Properties predicted by machine learning (not first-principles results).

ML-HSE06 + SOC gives the InAlAs (50% In)–InP heterointerface, (001) orientation, at the in-plane lattice constant of In0.125Al0.875As (remark: this method failed a lab check) an Ev(In0.5Al0.5As) - Ev(InP) of 0.2 eV.

ML-HSE06 + SOC gives the GaSb–GaAs heterointerface, (110) orientation, at the in-plane lattice constant of GaSb (remark: this method failed a lab check) an Ev(GaSb) - Ev(GaAs) of 0.3 eV.

ML-HSE06 + SOC gives the Si0.53125Ge0.4375Sn0.03125–SiGe (40.625% Ge) heterointerface, (001) orientation, at the in-plane lattice constant of Si (remark: this method failed a lab check) an Ev(Si0.53125Ge0.4375Sn0.03125) - Ev(Si0.59375Ge0.40625) of 0.1 eV.

ML-HSE06 + SOC predicts that the MgZnO (12.5% Mg)–AlGaN (75% Al) heterointerface, (10−10) orientation, at the in-plane lattice constant of GaN (remark: this method failed a lab check) has an Ev(Mg0.125Zn0.875O) - Ev(Al0.75Ga0.25N) of 0.4 eV.

ML-HSE06 + SOC gives the GaAs–AlGaAs (75% Al) heterointerface, (001) orientation, at the in-plane lattice constant of Si0.25Ge0.75 (remark: this method failed a lab check) an Ev(GaAs) - Ev(Al0.75Ga0.25As) of 0.4 eV.

ML-HSE06 + SOC gives the GaSb–AlAsSb (81.25% Sb) heterointerface, (001) orientation, at the in-plane lattice constant of AlAs0.25P0.75 (remark: this method failed a lab check) an Ev(GaSb) - Ev(AlAs0.1875Sb0.8125) of 0.7 eV.

ML-HSE06 + SOC gives CdS0.1875Te0.8125/Zn0.3125Cd0.6875Se0.125Te0.875 on CdTe(110) (remark: this method failed a lab check) an Ev(CdS0.1875Te0.8125) - Ev(Zn0.3125Cd0.6875Se0.125Te0.875) of -0.1 eV.

ML-HSE06 + SOC predicts that the ZnCdSe (12.5% Zn)–Hg0.375Mg0.625S0.8125Te0.1875 heterointerface, (110) orientation, at the in-plane lattice constant of InP (remark: this method failed a lab check) has an Ev(Zn0.125Cd0.875Se) - Ev(Hg0.375Mg0.625S0.8125Te0.1875) of 0.2 eV.